Within ML-r²SCAN+rVV10 with HSE06 band edges, a substitutional tellurium impurity at the oxygen site (Te_{O}) in monoclinic PdGeO4 (C2/m) (remark: further charges may be stable) is found to have an E(0/-) - E_VBM of 2.67 eV.
A substitutional beryllium impurity at the boron site (Be_{B}) in orthorhombic CaB4Te7 (Pmn2_1) was studied in ML-HSE (remark: further charges may be stable), where its E(0/-) - E_VBM equals 0.08 eV.
A substitutional titanium impurity at the niobium site (Ti_{Nb}) in monoclinic YNbO4 (C2/c) was studied in ML-r²SCAN with HSE06 band edges (remark: further charges may be stable), where its E(0/-) - E_VBM equals 1.03 eV.
Within ML-r²SCAN+rVV10 with HSE06 band edges, Cu on K's site in KCu2VSe4 (Ama2) (remark: further charges may be stable) is found to have an E(0/-) - E_VBM of 1.56 eV.
Within ML-HSE, N on S's site in Na2Ta2SeS3 (P-1) (remark: further charges may be stable) is found to have an E(0/-) - E_VBM of 0.13 eV.
A substitutional oxygen impurity at the fluorine site (O_{F}) in tetragonal Hg2TeF2 (I4/mmm) was studied in ML-r²SCAN with HSE06 band edges (remark: further charges may be stable), where its E(0/-) - E_VBM equals 0.21 eV.
Within ML-r²SCAN with HSE06 band edges, a substitutional iron impurity at the scandium site (Fe_{Sc}) in monoclinic GdSc3Al6O15 (P2_1) (remark: further charges may be stable) is found to have an E(0/-) - E_VBM of 3.64 eV.
A substitutional bromine impurity at the oxygen site (Br_{O}) in C-type Lu2O3 was studied in ML-HSE (remark: further charges may be stable), where its E(0/-) - E_VBM equals 5.28 eV.
Li on Sr's site in SrHfO3 (Pnma) was studied in ML-r²SCAN with HSE06 band edges (remark: further charges may be stable), where its E(0/-) - E_VBM equals 0.93 eV.
A substitutional magnesium impurity at the indium site (Mg_{In}) in rhombohedral ScInO3 (R-3) was studied in ML-HSE (remark: further charges may be stable), where its E(0/-) - E_VBM equals 0.62 eV.
A substitutional palladium impurity at the silicon site (Pd_{Si}) in orthorhombic BaSi2O2N2 (Pbcn) was studied in ML-HSE (remark: further charges may be stable), where its E(0/-) - E_VBM equals 2.26 eV.
A missing beryllium atom (v_{Be}) in tetragonal Be2SnSiSb4 (I-4) was studied in ML-r²SCAN+rVV10 with HSE06 band edges (remark: further charges may be stable), where its E(0/-) - E_VBM equals 0.06 eV.
A substitutional boron impurity at the carbon site (B_{C}) in triclinic C12H11ClO4S (P-1) was studied in ML-r²SCAN with HSE06 band edges (remark: further charges may be stable), where its E(0/-) - E_VBM equals 2.29 eV.
Within ML-r²SCAN+rVV10 with HSE06 band edges, a substitutional zirconium impurity at the yttrium site (Zr_{Y}) in rhombohedral YI3 (R-3) (remark: further charges may be stable) is found to have an E(0/-) - E_VBM of 3.09 eV.
Within ML-HSE, F on S's site in WS2 (R3m) (remark: further charges may be stable) is found to have an E(0/-) - E_VBM of 1.36 eV.
A substitutional lithium impurity at the cadmium site (Li_{Cd}) in orthorhombic CdBeS2 (Pna2_1) was studied in ML-r²SCAN with HSE06 band edges (remark: further charges may be stable), where its E(0/-) - E_VBM equals 0.50 eV.
A substitutional niobium impurity at the hafnium site (Nb_{Hf}) in monoclinic HfO2 (P2_1/c) was studied in ML-DD-RSH-CAM (remark: further charges may be stable), where its E(0/-) - E_VBM equals 5.07 eV.
A substitutional phosphorus impurity at the selenium site (P_{Se}) in orthorhombic AgAl3As2Se2 (Cccm) was studied in ML-r²SCAN+rVV10 with HSE06 band edges (remark: further charges may be stable), where its E(0/-) - E_VBM equals 0.83 eV.
A substitutional lithium impurity at the beryllium site (Li_{Be}) in tetragonal MgBeSi2P4 (I-4) was studied in ML-r²SCAN with HSE06 band edges (remark: further charges may be stable), where its E(0/-) - E_VBM equals 0.19 eV.
A missing cesium atom (v_{Cs}) in monoclinic CsLiMoS4 (Cc) was studied in ML-r²SCAN with HSE06 band edges (remark: further charges may be stable), where its E(0/-) - E_VBM equals 0.64 eV.
N on P's site in LiZnP (P4/nmm) was studied in ML-r²SCAN with HSE06 band edges (remark: further charges may be stable), where its E(0/-) - E_VBM equals 1.69 eV.
Within ML-DD-RSH-CAM, a substitutional aluminum impurity at the titanium site (Al_{Ti}) in monoclinic K2Cr2TiS6 (C2/m) (remark: further charges may be stable) is found to have an E(0/-) - E_VBM of 0.51 eV.
A substitutional gallium impurity at the yttrium site (Ga_{Y}) in triclinic SrY2Si3O10 (P-1) was studied in ML-HSE (remark: further charges may be stable), where its E(0/-) - E_VBM equals 5.12 eV.
A missing tin atom (v_{Sn}) in trigonal Ca3Al3NbSn2O14 (P321) was studied in ML-r²SCAN with HSE06 band edges (remark: further charges may be stable), where its E(0/-) - E_VBM equals 1.98 eV.
Within ML-HSE, a substitutional sulfur impurity at the silicon site (S_{Si}) in cubic ordered Ge0.5Si0.5 (F-43m) (remark: further charges may be stable) is found to have an E(0/-) - E_VBM of 1.11 eV.
A substitutional potassium impurity at the radium site (K_{Ra}) in orthorhombic RaAl4O7 (Pmn2_1) was studied in ML-r²SCAN with HSE06 band edges (remark: further charges may be stable), where its E(0/-) - E_VBM equals 1.63 eV.
Within ML-DD-RSH-CAM, F on S's site in Cu2In2SeS3 (C2) (remark: further charges may be stable) is found to have an E(0/-) - E_VBM of 1.73 eV.
A missing selenium atom (v_{Se}) in hexagonal W7TcSe16 (P-6m2) was studied in ML-DD-RSH-CAM (remark: further charges may be stable), where its E(0/-) - E_VBM equals 0.91 eV.
Se on Br's site in Y3O4Br (Cmcm) was studied in ML-HSE (remark: further charges may be stable), where its E(0/-) - E_VBM equals 1.95 eV.
A missing tantalum atom (v_{Ta}) in M-type ErTaO4 was studied in ML-r²SCAN with HSE06 band edges (remark: further charges may be stable; 4f levels left out), where its E(0/-) - E_VBM equals 2.04 eV.
A substitutional nitrogen impurity at the oxygen site (N_{O}) in orthorhombic Zn2BeO3 (Imm2) was studied in ML-HSE (remark: further charges may be stable), where its E(0/-) - E_VBM equals 1.87 eV.
Within ML-r²SCAN with HSE06 band edges, a missing nickel atom (v_{Ni}) in tetragonal Hf2Ni2InSb (I-42d) (remark: further charges may be stable) is found to have an E(0/-) - E_VBM of 0.40 eV.